The following values are all machine-learning estimates of the named functional's results, rather than calculations or measurements. Some random noise has been added.

Estimated relaxed work of separation (cost per unit area of detaching the film, with the impurity on the more favourable face) for the interface between Tl (0001) and MoSi$_2$ (001) (molybdenum disilicide type) containing C at a dose of 6.8e14 cm^-2 (remark: not checked against measurements) (ML-predicted r2SCAN): 0.8 J m-2.
System: the Ni (111)/Ti-terminated Ti$_3$AlC$_2$ (0001) (312 MAX type) interface with an amount of S equivalent to 2/3 ML (remark: this method has passed no lab check, and failed one on pairs that react); functional: ML-predicted r²SCAN+rVV10; relaxed work of separation: about 3.0 J m-2.
Note that the ML-predicted r²SCAN+rVV10 separation energy per unit area (after relaxation, impurity kept on the side that minimizes the energy) for the Ag (111)/MoO$_2$ ($\bar{1}$01) (tugarinovite type) interface after the addition of an amount of S equivalent to 0.93 ML (remark: this method has passed no lab check, and failed one on pairs that react) is about 0.5 J m-2.
Q: What is the ML-predicted r2SCAN relaxed separation energy per unit area for Cu (111) in contact with HfSiO$_4$ (100) (zircon type) across an interface containing 6.4 atoms of Ti per square nanometre (remark: not checked against measurements)? A: about 1.25 J m-2.
The ML-predicted r2SCAN separation energy per unit area (after relaxation, impurity kept on the side that minimizes the energy) for Pd (001)/Li$_3$PO$_4$ (010) (lithiophosphate type) with a sheet density of 1.4e15 S atoms per cm² between film and substrate (remark: not checked against measurements) is 0.04 J m-2.
With exchange and correlation described by ML-predicted r2SCAN, the relaxed work of separation (cost per unit area of detaching the film, with the impurity on the more favourable face) for a layer of Sn (100) on a substrate of TiSi$_2$ (010) (C54 structure) with N at 0.43 monolayer coverage sandwiched between them (remark: not checked against measurements) is 0.78 J m-2.
We report the ML-predicted r²SCAN+rVV10 film-substrate work of separation (including relaxation, with the impurity remaining on the surface where it is more stable) for the Pt$_3$Sn (111)/CaF$_2$ (111) (fluorite type) interface after the addition of 9.0 atoms/nm² of S (remark: this method failed a lab check: a work of adhesion's change between two substrates) as 0.5 J m-2.
For the Rh (111)/ThO$_2$ (111) (fluorite type) interface with N impurities at 1.1e15 cm⁻² (remark: this method failed a lab check: a work of adhesion's change between two substrates), we find the ML-predicted r²SCAN+rVV10 work of adhesion (energy per area to part the interface into relaxed surfaces, leaving the impurity where the energy is lower) to be 1.0 J m-2.
Using ML-predicted r2SCAN, we find that the work of separation (relaxed separated slabs minus the joined interface, per unit area, with the impurity on its preferred side) for HfO$_2$ (100) (polar orthorhombic hafnia structure) coated with In (101), with N at a dose of 6.6e14 cm^-2 at the boundary (remark: not checked against measurements) is 1.1 J m-2.
Next is a film of Ir (001) on RuB$_2$ (110) (ruthenium diboride type) with H at 4.6 atoms per nm² at the interface (remark: not checked against measurements), where ML-predicted r2SCAN puts the relaxed work of separation at about 3.54 J m-2.
The work of adhesion (energy per area to part the interface into relaxed surfaces, leaving the impurity where the energy is lower) obtained with ML-predicted r2SCAN for an interface holding 4.6 Cr atoms per square nanometre between Nb (110) and HfN (110) (rock salt type) (remark: not checked against measurements) is 3.8 J m-2.
This section concerns an interface holding B at an areal density of 8.9 nm^-2 between Pt (111) and Ti-terminated Ti$_2$AlC (0001) (211 MAX type) (remark: not checked against measurements), whose separation energy per unit area (after relaxation, impurity kept on the side that minimizes the energy) in ML-predicted r2SCAN is 4.8 J m-2.
Going by ML-predicted r²SCAN+rVV10, the work of separation after relaxation for Pb (111)/Al-terminated Ti$_2$AlC (0001) (211 MAX type) with C at 1.14 monolayer coverage between film and substrate (remark: this method has passed no lab check, and failed one on pairs that react) should be 0.5 J m-2.
Going by ML-predicted r2SCAN, the work of separation (relaxed separated slabs minus the joined interface, per unit area, with the impurity on its preferred side) for an interface holding 6.3e14 atoms/cm² of Al between Ru (0001) and O-terminated PdCoO$_2$ (0001) (delafossite type) (remark: not checked against measurements) should be about 2.77 J m-2.
Turning to Pt$_3$Sn (111) bonded to PbO (001) (litharge type) with a sheet density of 4.4e14 Mn atoms per cm² in between (remark: this method failed a lab check: a work of adhesion's change between two substrates), the ML-predicted r²SCAN+rVV10 relaxed separation work amounts to 1.03 J m-2.
In ML-predicted r2SCAN, the relaxed work of separation (cost per unit area of detaching the film, with the impurity on the more favourable face) associated with VN (001) (rock salt type) covered first with a sheet density of 1.3e15 O atoms per cm² and then with CuPd (110) (remark: not checked against measurements) is 0.4 J m-2.
